Estimates for ideal, clean interfaces

monoclinic TaAs2 (20-1)/tetragonal HfSiS (001) junction; ML-predicted r2SCAN+rVV10; work of separation: 0.8 J/m²
tetragonal MnF2 (100)/rhombohedral BaSnF6 (11-20) junction; ML-predicted r2SCAN+rVV10; work of separation: 0.5 J/m²
tetragonal Nb5Se4 (100)/cubic NbC (100) junction; ML-predicted r2SCAN+rVV10; work of separation: 0.6 J/m²
Mg (0001)–CuAl2-structured Ta2Si (101) interface; ML-predicted r2SCAN+rVV10 (remark: this method has passed no lab check, and failed one on pairs that react); work of separation: 2.2 J/m²
cubic LaH2 (110)/cubic Ca3SnO (110) junction; ML-predicted r2SCAN+rVV10 (remark: this method failed a lab check: work of separation); work of separation: 1.3 J/m²
tetragonal Nb4O5 (101)/rhombohedral NaYS2 (0001) junction; ML-predicted r2SCAN+rVV10 (remark: this method failed a lab check: work of separation); work of separation: 1.3 J/m²
Im-3m Ta(100) on Pmmn TaNi3(001); ML-predicted r2SCAN+rVV10; work of separation: 4.7 J/m²
P4/mmm CoPt(100) on Fm-3m Fe3Si(110); ML-predicted r2SCAN+rVV10; work of separation: 4.4 J/m²
cubic Ni3Si (100)/cubic TmN (100) junction; ML-predicted r2SCAN+rVV10 (remark: this method failed a lab check: work of separation); work of separation: 3.2 J/m²
I4/mmm Ba3In2O6(001) on P63/mmc SrCuAs(10-10); ML-predicted r2SCAN+rVV10; work of separation: 1 J/m²
cubic RuAl (100)/cubic InP (100) junction; ML-predicted r2SCAN+rVV10 (remark: this method failed a lab check: work of separation); work of separation: 5 J/m²
cubic Rb2SnCl6 (100)/cubic Ca2Ta2O7 (100) junction; ML-predicted r2SCAN+rVV10; work of separation: 0.7 J/m²
cubic CdTe (110)/tetragonal ScVO4 (101) junction; ML-predicted r2SCAN+rVV10; work of separation: 0.4 J/m²
Pnma LaRhO3(001) on I4mm BaSrTi2O6(100) [perovskite (110)]; ML-predicted r2SCAN+rVV10; work of separation: 2.8 J/m²
cubic BaNbO3 (111)/hexagonal NiSb (10-10) junction; ML-predicted r2SCAN+rVV10; work of separation: 1.9 J/m²
cubic SrTl (110)/tetragonal BaNb4O6 (001) junction; ML-predicted r2SCAN+rVV10; work of separation: 1.2 J/m²
tetragonal BaS3 (001)/cubic Li2AgSb (100) junction; ML-predicted r2SCAN+rVV10; work of separation: 1.4 J/m²
hexagonal Sc5Si3 (0001)/hexagonal AlB2 (0001) junction; ML-predicted r2SCAN+rVV10; work of separation: 3.3 J/m²
cubic ScRh3 (100)/orthorhombic GdScO3 (100) junction; ML-predicted r2SCAN+rVV10 (remark: this method failed a lab check: work of separation); work of separation: 2 J/m²
tetragonal NbRu (101)/cubic Si (110) junction; ML-predicted r2SCAN+rVV10 (remark: this method failed a lab check: work of separation); work of separation: 4.1 J/m²
hexagonal MoN (10-10)/cubic SrHg (110) junction; ML-predicted r2SCAN+rVV10; work of separation: 2.2 J/m²
rhombohedral NaScO2 (10-14)/cubic CaF2 (111) junction; ML-predicted r2SCAN+rVV10; work of separation: 0.6 J/m²
cubic ThN (111)/tetragonal Mo5Si3 (101) junction; ML-predicted r2SCAN+rVV10; work of separation: 3.5 J/m²
hexagonal NiAs (10-10)/orthorhombic Sr2Ta2O7 (010) junction; ML-predicted r2SCAN+rVV10 (remark: this method failed a lab check: work of separation); work of separation: 0.3 J/m²
cubic NbC (100)/cubic PrMg2 (100) junction; ML-predicted r2SCAN+rVV10; work of separation: 2.2 J/m²
Pb (001)–fluorite-structured CeO2 (110) interface; ML-predicted r2SCAN+rVV10 (remark: this method failed a lab check: a work of adhesion's change between two substrates); work of separation: 0.8 J/m²
cubic YbPd (111)/rhombohedral Ba2NF (0001) junction; ML-predicted r2SCAN+rVV10 (remark: this method failed a lab check: work of separation); work of separation: 1.3 J/m²
Ni (111)–ilmenite-structured MgTiO3 (10−14) interface; ML-predicted r2SCAN+rVV10 (remark: this method failed a lab check: a work of adhesion's change between two substrates); work of separation: 1.3 J/m²
Au (111)–ilmenite-structured MgTiO3 (10−14) interface; ML-predicted r2SCAN+rVV10 (remark: this method failed a lab check: a work of adhesion's change between two substrates); work of separation: 0.7 J/m²
hexagonal Pd2Si (0001)/cubic KBr (100) junction; ML-predicted r2SCAN+rVV10 (remark: this method failed a lab check: work of separation); work of separation: 0.5 J/m²
cubic LiTl (110)/hexagonal MoSe2 (0001) junction; ML-predicted r2SCAN+rVV10 (remark: this method failed a lab check: work of separation); work of separation: 0.6 J/m²
tetragonal Cu2CdSnTe4 (101)/orthorhombic CaSO4 (100) junction; ML-predicted r2SCAN+rVV10; work of separation: 0.2 J/m²